Read every value below as a machine-learned estimate of what the stated method would give, not as a calculation or measurement. Some random noise has been added.

Going by ML-estimated r2SCAN+rVV10, the relaxed work of adhesion for the Pt(111)/TiO2(110) (rutile structure) junction incorporating 3.9 atoms/nm² of S (remark: this method failed a lab check: a work of adhesion's change between two substrates) should be 0.27 J/m2.
For the NiAl(110)/rock salt-type VC(001) boundary decorated with F impurities at 7.8e14 cm⁻² (remark: this method has passed no lab check, and failed one on pairs that react), the relaxed work of separation expected from ML-estimated r2SCAN+rVV10 is 0.93 J/m².
Evaluating the separation energy per unit area (after relaxation, impurity kept on the side that minimizes the energy) for the RuAl(110)/aluminium diboride-type ScB2(10-11) interface with S at 3.6 atoms per nm² (remark: this method has passed no lab check, and failed one on pairs that react) with ML-estimated r2SCAN+rVV10 gives 1.3 J/m².
For the work of adhesion (energy per area to part the interface into relaxed surfaces, leaving the impurity where the energy is lower) of the Pt(001)/IrO2(100) (rutile structure) boundary decorated with O at a dose of 1.2e15 cm^-2 (remark: this method has passed no lab check, and failed one on pairs that react), ML-estimated r2SCAN+rVV10 yields 2.5 J/m².
What does ML-estimated r2SCAN+rVV10 give for the relaxed adhesion energy (work per area to split the interface, minimized over which surface keeps the impurity) of W(110) in contact with MgO(110) (rock salt structure) across an interface containing a sheet density of 1.3e15 F atoms per cm² (remark: this method failed a lab check: a work of adhesion's change between two substrates)? 1.4 J/m2.
We report the ML-estimated r2SCAN work of separation after relaxation for a film of Pt(001) on Pd2Si(11-21) (Fe2P structure) with 7.5 atoms of Cr per square nanometre at the interface (remark: not checked against measurements) as about 2.9 J/m².
ML-estimated r2SCAN+rVV10 interfacial work of separation (both surfaces relaxed, impurity retained by the one that binds it more strongly) for an interface holding S at 0.57 monolayer coverage between Mo(110) and HfO2(111) (baddeleyite structure) (remark: this method failed a lab check: a work of adhesion's change between two substrates): 0.5 J/m².
The separation energy per unit area (after relaxation, impurity kept on the side that minimizes the energy) for a layer of Al(001) on a substrate of TiO2(110) (rutile structure) with 1.1e15 atoms/cm² of C sandwiched between them (remark: this method failed a lab check: a work of adhesion's change between two substrates), according to ML-estimated r2SCAN+rVV10, is 1.13 J/m².
If ML-estimated r2SCAN+rVV10 is used for Cu(111) deposited over Zr at a dose of 7.8e14 cm^-2 on Ti2N(111) (anti-rutile structure) (remark: this method has passed no lab check, and failed one on pairs that react), the resulting work of separation after relaxation is 3.5 J/m².
The interfacial work of separation (both surfaces relaxed, impurity retained by the one that binds it more strongly) that ML-estimated r2SCAN+rVV10 assigns to a layer of Tl(0001) on a substrate of Li2SiO3(100) (lithium metasilicate structure) with 4.0e14 atoms/cm² of N sandwiched between them (remark: this method failed a lab check: a work of adhesion's change between two substrates) is 0.3 J/m2.
Modelling the RuAl(110)-on-YF3(111) (β-YF3 structure) interface carrying 11.8 C atoms per square nanometre (remark: not checked against measurements) with ML-estimated r2SCAN, one finds that the work of separation is 0.2 J/m2.
ML-estimated r2SCAN+rVV10 work of separation after relaxation for an interface holding S at an areal density of 7.7 nm^-2 between Ga(010) and rock salt-type NaF(001) (remark: this method failed a lab check: a work of adhesion's change between two substrates): about 0.3 J/m².
